{"formula": "ErIrSn", "sg": "P6̄m2", "xc": "ML-r²SCAN", "shear modulus [GPa]": 36.1}
{"formula": "Al₀.₁₂₅Ga₀.₈₇₅As₀.₇₅Sb₀.₂₅/In₀.₈₇₅Al₀.₁₂₅As₀.₇₅P₀.₂₅ interface grown on InAs(001)", "xc": "ML-HSE06 + SOC", "remark": "this method failed a lab check", "valence band offset (Al₀.₁₂₅Ga₀.₈₇₅As₀.₇₅Sb₀.₂₅ relative to In₀.₈₇₅Al₀.₁₂₅As₀.₇₅P₀.₂₅) [eV]": 0.47}
{"formula": "Y2O3", "sg": "P-3m1", "case": "Pd on Y's site, in the growth that favours it most", "xc": "ML-r²SCAN with HSE06 band edges", "remark": "further charges may be stable", "formation energy (E_F = E_g/2) [eV]": 1.47}
{"formula": "LiNbO₃ (LN)", "sg": "R3̄", "case": "(31̄2̄1) face, from the bulk band edges", "xc": "ML-r²SCAN", "ionization potential (IP) [eV]": 7.82}